These calculated values have been blurred a little, so none is exact.

Turning to Sn on Si's site next to Sn on Si's site in alpha-quartz SiO2 (P3221), the approximate PBE0 binding energy (positive if they attract) (Sn_Si(-1) + Sn_Si(0) → Sn_Si–Sn_Si(-1)) amounts to about 0.4 eV.
Within approximate PBE0, the binding energy (positive if they attract) (W_In(+2) + O_i(-2) → W_In–O_i(0)) for an O–W defect pair (O_i–W_In) in IGZO (InGaZnO4) (P2/m, ordered alloy) (remark: the host may rearrange around W_In–O_i(0)) comes to 2.1 eV.
The value we adopt for the approximate r2SCAN meta-GGA binding energy (positive if they attract) (Sn_Hf(-2) + Ti_Hf(-1) → Sn_Hf–Ti_Hf(-3)) of a Ti–Sn defect pair (Ti_Hf–Sn_Hf) in monoclinic hafnium oxide (P2_1/c) is about -0.4 eV.
Question: For a Ti–P defect pair (Ti_Si–P_Si) in β-silicon nitride (remark: some electrons of P_Si–Ti_Si(-5) may be the host's own; P_Si–Ti_Si(-5) may not be converged; some electrons of P_Si(-3) may be the host's own), what is the binding energy (positive if they attract) (P_Si(-3) + Ti_Si(-2) → P_Si–Ti_Si(-5)) in approximate PBE0? Answer: -1.31 eV.
The approximate HSE06 hybrid DFT result for the binding energy (positive if they attract) (Fermi level at the conduction band's bottom) of a Si–C defect pair (Si_B–C_B) in zincblende boron nitride is about 1.84 eV.
According to approximate r2SCAN meta-GGA, the binding energy (positive if they attract) (N_O(-1) + Ta_Hf(0) → N_O–Ta_Hf(-1)) for a Ta–N defect pair (Ta_Hf–N_O) in hafnium oxide (HfO2) (Pca2_1) equals about -0.2 eV.
Within the approximate HSE06 hybrid DFT approximation, the binding energy (positive if they attract) (Nb_W(-1) + v_Se(0) → Nb_W–v_Se(-1)) for Nb on W's site next to a vacancy of Se in 2H-WSe2 (P63/mmc) takes the value 0.02 eV.
In the approximate HSE06 hybrid DFT description of a Ta–Cl defect pair (Ta_W–Cl_S) in 2H-tungsten disulfide, the binding energy (positive if they attract) (Fermi level at the conduction band's bottom) is 0.07 eV.
Density functional theory with approximate r2SCAN meta-GGA puts the binding energy (positive if they attract) (F_O(+1) + F_O(+1) → F_O–F_O(+2)) for a F–F defect pair (F_O–F_O) in rutile germanium dioxide (P4_2/mnm) at about -0.2 eV.
We consider an oxygen–beryllium divacancy (V_O–V_Be) in alpha-beryllium oxide, for which the approximate PBE0 binding energy (positive if they attract) (v_Be(-2) + v_O(0) → v_Be–v_O(-2)) is about 0.67 eV.
Approximate r2SCAN meta-GGA puts the binding energy (positive if they attract) (N_O(+2) + Si_In(+1) → N_O–Si_In(+3)) for a Si–N defect pair (Si_In–N_O) in bixbyite indium oxide (Ia-3) at 0.57 eV.
As for a H–B defect pair (H_i–B_C) in zincblende silicon carbide, the binding energy (positive if they attract) (B_C(0) + H_i(+1) → B_C–H_i(+1)) with approximate HSE06 hybrid DFT comes out at about 1.2 eV.
